Neither calculated nor measured, every value below is a machine-learned model's estimate of what the named method would find. Some random noise has been added.

With exchange and correlation described by surrogate r2SCAN meta-GGA, the energy of segregation (dopant at the optimal interface site minus dopant in the semiconductor) for iridium on silicon(111) with N occupying one Si site at the interface (remark: an idealized interface) is about -2.3 eV.
The table lists the surrogate HSE06 hybrid DFT binding energy (positive if they attract) (between neutral defects) for substitutional Ca neighboring Zn in an interstitial position in diamond cubic silicon (#227) as about 2.84 eV.
If you need the pairing energy (> 0 is attractive) for neutral pair from neutral constituents for a vacancy of Si next to Fe on Si's site in Si2N2O (Cmc21), surrogate HSE06 hybrid DFT gives 2.99 eV.
System: the Zn_i defect at the interface of TaNi3 (relaxed from COD 1522612) on silicon(100) (remark: an idealized interface); functional: surrogate r2SCAN meta-GGA; dopant segregation energy: about -1.82 eV.
The surrogate HSE06 hybrid DFT functional places the binding energy (neutral pair from neutral constituents, positive if bound) for Ge on Ga's site next to Pt on Ga's site in zinc-blende GaP (F-43m) at 0.2 eV.
